ZnGa$_2$GeS$_6$ (room temperature) — ML-estimated band gap E_g: 3.5 electronvolts
F$_2$ (No. 194) (room temperature) — ML-estimated incompressibility: 3.8 GPa
Cr1.98Mo0.02F5 (room temperature) — ML-estimated band gap E_g: 4.4 electronvolts
LiGdGeS4 (space group I-4) (room temperature) — ML-estimated static dielectric constant: 10.9
LiCd$_2$GaCl$_2$O$_3$ (room temperature) — ML-estimated band gap E_g: 4.0 electronvolts
O$_3$SeTl$_2$Y$_2$ (room temperature) — ML-estimated direct gap: 2.6 eV
LiBr$_{0.5}$Cl$_{0.5}$ (space group No. 225) (room temperature) — ML-estimated maximum zone-centre phonon frequency: 210 cm⁻¹
SbS2 (room temperature) — ML-estimated Young's modulus: 42 gigapascals
Nb$_{0.7}$V$_{0.3}$N$_{0.98}$ (room temperature) — ML-estimated indentation hardness: 25.8 GPa
MgAs$_2$Se (No. 204) (room temperature) — ML-estimated band gap E_g: 1.6 electronvolts
CaBrCl (calcium bromide chloride) (No. 129) (room temperature) — ML-estimated refractive index n: 1.71
Sr6SeS5 (room temperature) — ML-estimated surface electron affinity: 1.7 electron volts
EuZn$_2$In$_2$ (room temperature) — ML-estimated thermal conductivity: 0.309 W/(cm K)
SrCdGe (room temperature) — ML-estimated indentation hardness: 2.96 GPa
MnHN$_2$ (No. 62) (room temperature) — ML-estimated band gap E_g: 1.8 electronvolts
SrZn0.9Be0.1SO (room temperature) — ML-estimated band gap E_g: 3.1 electronvolts